Estimated by a model fitted to DFT

Task: estimate the ML-HSE06 hybrid DFT result for Si on Hf's site next to interstitial F in HfO2 (Pca21).
Answer: binding energy (neutral pair from neutral constituents, positive if bound) 0.88 eV

Q: What does surrogate HSE06 hybrid DFT give for a defect pair of a silicon substitutional on zinc and a carbon substitutional on oxygen in zincite (zinc monoxide)?
A: The binding energy (C<sub>O</sub>′ + Si<sub>Zn</sub><sup>••</sup> → (C<sub>O</sub>–Si<sub>Zn</sub>)<sup>•</sup>, positive if bound) is 1.72 eV.

Task: estimate the estimated HSE06 hybrid DFT result for Cd on Ga's site next to interstitial O in wurtzite GaN (P63mc).
Answer: binding energy (Fermi level at the conduction band minimum, positive if bound) -0.78 eV

Q: What does ML-predicted r2SCAN meta-GGA give for Fe migration by the interstitial mechanism in ZnTe (F-43m) (zinc-blende, charge +3)?
A: The migration barrier is 0.9 eV.

Q: What does ML-HSE06 hybrid DFT give for vacancy-assisted diffusion of substitutional iodine on oxygen sites in tin(II) oxide (P4/nmm) (tetragonal, singly positive)?
A: The migration barrier is 2.76 eV.

Q: What does surrogate HSE06 hybrid DFT give for a defect pair of a carbon interstitial defect and an arsenic substitutional on sulfur in 2H-moly disulfide (P6<sub>3</sub>/mmc)?
A: The binding energy (As<sub>S</sub>′ + C<sub>i</sub><sup>•</sup> → (As<sub>S</sub>–C<sub>i</sub>)<sup>×</sup>, positive if bound) is 1.04 eV.

Q: What does estimated HSE06 hybrid DFT give for Ag on C's site next to a vacancy of C in C (Fd-3m) (remark: shallow levels aren't counted)?
A: The (-1/-2) level relative to the valence band maximum is 3.33 eV.

Task: estimate the ML-estimated HSE06 hybrid DFT result for a defect pair of a molybdenum substitutional on lanthanum and a calcium substitutional on lanthanum in hexagonal lanthanum sesquioxide (P-3m1).
Answer: binding energy (Ca<sub>La</sub>′ + Mo<sub>La</sub>′ → (Ca<sub>La</sub>–Mo<sub>La</sub>)′′, positive if bound) 0.04 eV

Task: estimate the estimated HSE06 hybrid DFT result for a defect pair of a copper interstitial defect and a lithium substitutional on silicon in low quartz (silicon(IV) oxide) (remark: shallow levels aren't counted).
Answer: (+1/0) level relative to the valence band maximum 2.06 eV

Task: estimate the estimated HSE06 hybrid DFT result for a defect pair of a silicon vacancy and a carbon substitutional on oxygen in hafnon (hafnium(IV) silicate) (remark: shallow levels aren't counted).
Answer: (+4/+3) level relative to the valence band maximum 1.76 eV

Q: What does ML-estimated HSE06 hybrid DFT give for a defect pair of a selenium substitutional on silicon and a silver substitutional on silicon in 3C-carborundum (F-43m) (remark: shallow levels aren't counted)?
A: The (+2/+1) level's depth below the conduction band minimum is 2.19 eV.

Q: What does surrogate HSE06 hybrid DFT give for a defect pair of a sulfur vacancy and a silicon substitutional on tungsten in 2H-tungsten(IV) sulfide?
A: The binding energy (Si<sub>W</sub><sup>×</sup> + V<sub>S</sub><sup>×</sup> → (Si<sub>W</sub>–V<sub>S</sub>)<sup>×</sup>, positive if bound) is 0.38 eV.